Neural-network predictions for known or invented materials (not calculations)

We ran ML-HSE on amorphous Ge0.54Ta0.34Mg0.12Ox (remark: a learned potential made the glass) and found that its estimated gap with tail states is 4.78 eV.
When the GaN(000-1)–ScIr interface is calculated with ML-r²SCAN with HSE06 band edges (remark: this method failed a lab check), the electron barrier is 0.90 eV.
When the (10-11) surface of TiO2 (P3221) is calculated with ML-r²SCAN, the surface energy is 0.85 J/m2.
We ran ML-r²SCAN+rVV10 on SrBiTaO4F2 (010) (Pc, no. 7) (from the bulk band edges) and found that its ionization energy is 6.89 eV.
When amorphous Zr0.9Al0.1O1.95 on monolayer MoTe2 is calculated with ML-r²SCAN with hybrid band edges (remark: a learned potential made the glass; this method failed a lab check), the electron barrier is 1.35 eV.
When SiAs2Se5 (P2_1/c, no. 14) is calculated with ML-HSE, the electronic permittivity is 6.47.
We ran ML-r²SCAN+rVV10 on Cu3Au(111) bonded to Zr-terminated Zr2SnC(0001) (remark: this method failed a lab check) and found that its work of separation is 3.88 J/m².
We ran ML-r²SCAN on Zr6Sc9Pa2Ir6Pd24 (Pm, no. 6) and found that its shear modulus is 54 GPa.
We ran ML-r²SCAN+rVV10 on Ca5Be4Zn6H30 (Imm2, no. 44) and found that its bulk modulus is 45.2 GPa.
We ran ML-r²SCAN on Ta9CoTe6Pd3Se (R3m, no. 160) (remark: without LO-TO splitting) and found that its top optical phonon is 273 cm-1.
When crystalline Ag3Nb on amorphous ZrO2 with 2 O/nm² between them is calculated with ML-r²SCAN (remark: a learned potential made the glass), the unrelaxed work of separation is 2.70 J/m².
When amorphous silicon aluminum scandium oxynitride (Si0.68Al0.24Sc0.08O1.058N0.521) is calculated with an ML model of a learned potential, the density is 2.75 g/cm³.